# Surrogate-model predictions for possibly hypothetical materials (not first-principles results)

[ML-r²SCAN+rVV10] hexagonal La (0001)/orthorhombic AuSn₄ (001) interface (remark: this method failed a lab check): work per unit area to separate the interface into two free surfaces = 2.23 J/m^2